Formula, Space group, System, Functional, Remark, Result
Hf7Zn28H3N29, P-1, N vacancy, ML-DD-RSH-CAM, further charges may be stable, charge-state transition level (-/0) referenced to the VBM 2.51 eV
LuGe4Te2S4, P21/m, -, ML-r²SCAN, -, formation energy from the elements -0.59 eV per atom
Rb2NiPt2Se4, Fmmm, -, ML-r²SCAN+rVV10, -, formation energy from the elements -0.77 eV per atom
orthorhombic BaB2Se6(001) covered by fcc Pt(110), -, -, ML-r²SCAN+rVV10 with HSE06 band edges, this method failed a lab check, φ_Bn 1.56 eV
"junction between Na0.5K0.5NbO3 and SrSn0.25Hf0.75O3, strained to Sr0.5Pb0.5SnO3 (001)", -, -, an ML model of a dielectric-dependent hybrid + SOC, this method failed a lab check, band offset VBM(K0.5Na0.5NbO3) − VBM(SrHf0.75Sn0.25O3) 0.76 eV
yttrium fluoride, #165, -, ML-r²SCAN, -, ion-clamped dielectric constant (r²SCAN) 2.63
ZnKNaGeO4(001), #82, -, ML-r²SCAN+rVV10, -, surface energy γ 0.95 J/m2
"junction between Al0.9375Ga0.0625As0.8125P0.1875 and GaAs, strained to In0.1875Ga0.8125As (001)", -, -, ML-HSE06 + SOC, this method failed a lab check, band offset VBM(Al0.9375Ga0.0625As0.8125P0.1875) − VBM(GaAs) -0.60 eV
α-Ti3SiC2(0001) on a cubic Cs2TeCl6(111) substrate, -, -, ML-r²SCAN+rVV10, this method failed a lab check, work per unit area to separate the interface into two free surfaces 2.12 J/m2
Al4ZrMg, #123, -, ML-r²SCAN, -, estimated energy band gap 0.00 eV
"junction between AlP0.6875As0.3125 and AlP, strained to Si0.5625Ge0.4375 (001)", -, -, ML-HSE06 + SOC, this method failed a lab check, band offset CBM(AlP) − CBM(AlAs0.3125P0.6875) -0.13 eV
melt-quenched amorphous Al0.95Li0.05Ox, -, -, ML-r²SCAN, a learned potential made the glass, ε_s 8.4
CdErRbCl6, #149, -, ML-r²SCAN+rVV10, -, hole eff. mass 9.4 m₀
Y2NiSe4, #227, "Se vacancy (V_Se) diffusion, path: the easiest", ML-r²SCAN on a learned potential's paths, -, migration barrier 1.02 eV
Ga2CuSi2(0001), #194, -, ML-r²SCAN, -, E_ad of O using r²SCAN -0.31 eV
Pt6FeTlTi4, #187, -, ML-r²SCAN, -, bare plasma frequency ω_pl 2.67 eV
Ge2Sb2Se5, #164, "V_Se defect, in the growth that favours it most", ML-r²SCAN+rVV10 with HSE06 band edges, further charges may be stable, midgap formation energy 0.88 eV
Ag2SrTe2Se6, #2, -, ML-r²SCAN+rVV10, -, m_e* 0.44 m₀
NbCsO4, #74, -, ML-r²SCAN+rVV10, -, formation energy from the elements -2.25 eV per atom
Re2VZn2AsO14, #163, -, ML-r²SCAN+U+rVV10, -, estimated energy band gap 2.73 eV
CsUZn3P3Pb3O17, #2, -, ML-r²SCAN, -, static dielectric constant ε_0 13.8
Ni(111) on MgWO4(010) (wolframite type), -, -, ML-r²SCAN+rVV10 with HSE06 band edges, -, φ_Bn 0.80 eV
1L MoS2 contacted by Cu3Au(111), -, -, ML-r²SCAN+rVV10, -, work per unit area to rigidly separate the interface 0.84 J/m2
Ti3Rh4Ga2, P-3m1, (11-20) surface, ML-RPBE, -, RPBE ΔE_ads(*N) -1.38 eV